Compound; Functional; Remark; Result
Sn₀.₈Al₀.₂O₁.₉ in contact with GaN; ML-r²SCAN with hybrid band edges; "a learned potential made the glass; this method failed a lab check"; ΔEc (Sn₀.₈Al₀.₂O₁.₉ relative to GaN) -0.83 eV
B₀.₇La₀.₃O₁.₅ in contact with monolayer MoS₂; ML-r²SCAN with hybrid band edges; "a learned potential made the glass; this method failed a lab check"; ΔEc (B₀.₇La₀.₃O₁.₅ relative to MoS₂) 3.52 eV
amorphous B0.9Sm0.1O1.5 on Si; ML-r²SCAN with hybrid band edges, after melting in r²SCAN; "this method failed a lab check; 4f levels left out"; ΔEc (B₀.₉Sm₀.₁O₁.₅ relative to Si) 3.15 eV
Hf₀.₇Al₀.₃O₁.₈₅ in contact with InGaP₂; ML-r²SCAN with hybrid band edges; "a learned potential made the glass; this method failed a lab check"; ΔEc (Hf₀.₇Al₀.₃O₁.₈₅ relative to InGaP₂) 2.18 eV
Tm₀.₈Sc₀.₂O₁.₅ in contact with monolayer WS₂; ML-r²SCAN with hybrid band edges; "a learned potential made the glass; this method failed a lab check; 4f levels left out"; ΔEc (Tm₀.₈Sc₀.₂O₁.₅ relative to WS₂) 2.95 eV
Al₀.₈Sn₀.₂O₁.₃₇N₀.₁₅ in contact with 4H-SiC; ML-r²SCAN with hybrid band edges; "a learned potential made the glass; this method failed a lab check"; ΔEc (Al₀.₈Sn₀.₂O₁.₃₇N₀.₁₅ relative to 4H-SiC) -0.50 eV
Y₀.₈Ta₀.₂O₁.₇ in contact with 3C-SiC; ML-r²SCAN with hybrid band edges; "a learned potential made the glass; this method failed a lab check"; ΔEc (Y₀.₈Ta₀.₂O₁.₇ relative to 3C-SiC) 2.58 eV
Tb₂O₃ in contact with InAs; ML-r²SCAN with hybrid band edges; "a learned potential made the glass; this method failed a lab check; 4f levels left out"; ΔEc (Tb₂O₃ relative to InAs) 2.95 eV
La₀.₉Tm₀.₁O₁.₅ in contact with monolayer WSe₂; ML-r²SCAN with hybrid band edges; "a learned potential made the glass; this method failed a lab check; 4f levels left out"; ΔEc (La₀.₉Tm₀.₁O₁.₅ relative to WSe₂) 3.09 eV
Nb₀.₈Zr₀.₂O₂.₄ in contact with Si; ML-r²SCAN with hybrid band edges; "a learned potential made the glass; this method failed a lab check"; ΔEc (Nb₀.₈Zr₀.₂O₂.₄ relative to Si) 0.28 eV
amorphous Si0.7Nb0.3O2.15 on SiGe; ML-r²SCAN with hybrid band edges; "a learned potential made the glass; this method failed a lab check"; ΔEc (Si₀.₇Nb₀.₃O₂.₁₅ relative to SiGe) 1.49 eV
Hf₀.₈P₀.₂O₂.₁ in contact with monolayer WS₂; ML-r²SCAN with hybrid band edges; "a learned potential made the glass; this method failed a lab check"; ΔEc (Hf₀.₈P₀.₂O₂.₁ relative to WS₂) 1.98 eV
BTmO₃ in contact with SiGe; ML-r²SCAN with hybrid band edges; "a learned potential made the glass; this method failed a lab check; 4f levels left out"; ΔEc (BTmO₃ relative to SiGe) 2.83 eV
Ta₀.₉Ac₀.₁O₂.₄ in contact with GaN; ML-r²SCAN with hybrid band edges; "a learned potential made the glass; this method failed a lab check"; ΔEc (Ta₀.₉Ac₀.₁O₂.₄ relative to GaN) 1.36 eV
GeO₂ in contact with InAs; ML-r²SCAN with hybrid band edges; "a learned potential made the glass; this method failed a lab check"; ΔEc (GeO₂ relative to InAs) 2.25 eV
amorphous Tb0.9Sc0.1O0.91N0.39 on 4H-SiC; ML-r²SCAN with hybrid band edges; "a learned potential made the glass; this method failed a lab check; 4f levels left out"; ΔEc (Tb₀.₉Sc₀.₁O₀.₉₁N₀.₃₉ relative to 4H-SiC) -0.35 eV
Y₀.₇Hf₀.₃O₁.₆₅ in contact with monolayer MoS₂; ML-r²SCAN with hybrid band edges; "a learned potential made the glass; this method failed a lab check"; ΔEc (Y₀.₇Hf₀.₃O₁.₆₅ relative to MoS₂) 3.33 eV
Ge₀.₆Er₀.₄O₁.₈ in contact with monolayer MoS₂; ML-r²SCAN with hybrid band edges; "a learned potential made the glass; this method failed a lab check; 4f levels left out"; ΔEc (Ge₀.₆Er₀.₄O₁.₈ relative to MoS₂) 1.47 eV
Al₀.₇Zr₀.₃O₁.₆₅ in contact with Si; ML-r²SCAN with hybrid band edges; "a learned potential made the glass; this method failed a lab check"; ΔEc (Al₀.₇Zr₀.₃O₁.₆₅ relative to Si) 1.51 eV
Mg₀.₅Zn₀.₅O₀.₇₃N₀.₁₈ in contact with GaN; ML-r²SCAN with hybrid band edges; "a learned potential made the glass; this method failed a lab check"; ΔEc (Mg₀.₅Zn₀.₅O₀.₇₃N₀.₁₈ relative to GaN) -0.33 eV
Si₀.₈Nb₀.₂O₁.₈N₀.₂ in contact with monolayer WSe₂; ML-r²SCAN with hybrid band edges; "a learned potential made the glass; this method failed a lab check"; ΔEc (Si₀.₈Nb₀.₂O₁.₈N₀.₂ relative to WSe₂) 0.76 eV
amorphous B0.7La0.3O1.5 on 4H-SiC; ML-r²SCAN with hybrid band edges; "a learned potential made the glass; this method failed a lab check"; ΔEc (B₀.₇La₀.₃O₁.₅ relative to 4H-SiC) 2.16 eV
amorphous Sb0.9Tb0.1O2.4 on GaN; ML-r²SCAN with hybrid band edges; "a learned potential made the glass; this method failed a lab check; 4f levels left out"; ΔEc (Sb₀.₉Tb₀.₁O₂.₄ relative to GaN) -0.42 eV
In₀.₇Hf₀.₃O₁.₆₅ in contact with GaN; ML-r²SCAN with hybrid band edges; "a learned potential made the glass; this method failed a lab check"; ΔEc (In₀.₇Hf₀.₃O₁.₆₅ relative to GaN) -0.80 eV
Y₀.₈Tb₀.₂O₁.₅ in contact with SiGe; ML-r²SCAN with hybrid band edges; "a learned potential made the glass; this method failed a lab check; 4f levels left out"; ΔEc (Y₀.₈Tb₀.₂O₁.₅ relative to SiGe) 1.91 eV
B₀.₆Tm₀.₄O₁.₅ in contact with InP; ML-r²SCAN with hybrid band edges; "a learned potential made the glass; this method failed a lab check; 4f levels left out"; ΔEc (B₀.₆Tm₀.₄O₁.₅ relative to InP) 3.69 eV
Nb₀.₇Y₀.₃O₂.₂ in contact with 4H-SiC; ML-r²SCAN with hybrid band edges; "a learned potential made the glass; this method failed a lab check"; ΔEc (Nb₀.₇Y₀.₃O₂.₂ relative to 4H-SiC) -0.26 eV
Zr₀.₇Er₀.₃O₁.₈₅ in contact with GaN; ML-r²SCAN with hybrid band edges; "a learned potential made the glass; this method failed a lab check; 4f levels left out"; ΔEc (Zr₀.₇Er₀.₃O₁.₈₅ relative to GaN) 1.41 eV
Si₀.₆Ti₀.₄O₂ in contact with AlGaAs₂; ML-r²SCAN with hybrid band edges; "a learned potential made the glass; this method failed a lab check"; ΔEc (Si₀.₆Ti₀.₄O₂ relative to AlGaAs₂) 0.80 eV
In₀.₉Si₀.₁O₁.₅₅ in contact with GaN; ML-r²SCAN with hybrid band edges; "a learned potential made the glass; this method failed a lab check"; ΔEc (In₀.₉Si₀.₁O₁.₅₅ relative to GaN) -1.29 eV
amorphous Zn0.6Er0.4O1.2 on GaN; ML-r²SCAN with hybrid band edges; "a learned potential made the glass; this method failed a lab check; 4f levels left out"; ΔEc (Zn₀.₆Er₀.₄O₁.₂ relative to GaN) 0.12 eV
Nb₀.₉Hf₀.₁O₂.₄₅ in contact with Si; ML-r²SCAN with hybrid band edges; "a learned potential made the glass; this method failed a lab check"; ΔEc (Nb₀.₉Hf₀.₁O₂.₄₅ relative to Si) 0.21 eV